Crystal & Space group & Case & Functional & Remark & Result \\
\hline
Mo2C on ZnTe(001) & - & - & ML-DFT-r2SCAN & - & areal energy density of the interface 1.77 J m⁻² \\
WIr on β-Ga$_2$O$_3$(-201) & - & - & ML-r2SCAN with HSE06 band edges & this method failed a lab check & Schottky barrier height for electrons 0.35 eV \\
a-Si$_{0.77}$Y$_{0.23}$O$_{1.72}$N$_{0.11}$ & - & - & ML-r2SCAN with HSE06's shift & a learned potential made the glass; this method failed a lab check & estimated optical band gap E$_g$ from the Tauc plot 6.03 eV \\
InGaAs (37.5% In)/Si interface, strained to GaAs (001) & - & - & ML-HSE06+SOC & this method failed a lab check & valence band offset (In$_{0.375}$Ga$_{0.625}$As relative to Si) 0.26 eV \\
I4/m Ti5Te4(110) on Pm-3m Rb3AuO(110) & - & - & ML-r2SCAN+rVV10 & this method failed a lab check & work of separation (WoS) 0.52 J m⁻² \\
Ta$_2$Se/monolayer SnS$_2$ junction & - & - & ML-r2SCAN+rVV10 with HSE06 band edges & this method failed a lab check & Schottky barrier height for electrons 0.20 eV \\
ordered Mg$_{0.5}$Zn$_{3.5}$OF$_6$ & Pc, #7 & - & ML-DFT-r2SCAN & - & static k value 8.6 \\
Mg11AlHg3Ir36 & P1 & - & ML-DFT-r2SCAN & - & intraband plasma frequency 2.42 eV \\
Nb$_2$Sr$_5$O$_{10}$ & Cmc2$_1$, #36 & - & ML-DFT-r2SCAN & without LO-TO splitting & ω$_{max}$(Γ) 818 cm⁻¹ \\
SrF$_2$(110) on top of BP(110) & - & - & ML-r2SCAN+rVV10 with HSE06 band edges & - & valence band offset (SrF$_2$ relative to BP) -3.06 eV \\
GaSr$_6$N$_2$ & C2/m, #12 & - & ML-DFT-r2SCAN & - & bulk resistivity at room temperature 55 μΩ·cm \\
NiZrCo$_2$O$_6$ & R-3, #148 & neutral vacant O site (VO), oxygen-rich environment & ML-r2SCAN+U & - & E$_f$ 4.33 eV \\
SnZn$_3$K$_4$F$_{12}$ & Im-3m, #229 & - & ML-DFT-HSE06 & - & estimated band gap 4.76 eV \\
Pd$_2$BaAs$_2$ & C2/m, #12 & - & ML-DFT-PBEsol & - & estimated band gap 0.00 eV \\
HgLiCsSe$_2$ & Imm2, #44 & - & ML-DFT-r2SCAN & - & r2SCAN high-frequency relative permittivity 5.53 \\
mercury(II) sulfide & P3$_2$21, #154 & P substituting for S (PS) & an ML model of the study of a defect (r2SCAN+rVV10, against HSE06's band edges) & further charges may be stable & defect formation energy E$_f$ (E$_F$ at midgap, most favorable chemical potentials) 0.88 eV \\